Estimates from a network trained on simulations for materials that may not exist (not simulated directly)

With ML-r2SCAN, we obtain for GeGa8As7 (space group #10) (temperature: 300) a directionally averaged lattice thermal conductivity κl at 300 K for a monoisotopic composition (Peierls–Boltzmann equation, r2SCAN) of 15 W/(m K).
With ML-r²SCAN+rVV10, we obtain for a MoP(10-11)/DyCl3(001) stack (remark: this method failed a lab check) an ideal work of separation of 0.5 J/m^2.
With ML-r²SCAN+rVV10 with HSE06 band edges, we obtain for Fm-3m Ac(111) on P63/mmc YSF(10-10) (remark: this method failed a lab check) a ΦBn of 0.2 eV.
Calculations on corundum-structured In2O3(0001) with an AgMg(110) overlayer with ML-r²SCAN+rVV10 (remark: this method failed a lab check) yield an ideal work of separation of 1.8 J/m^2.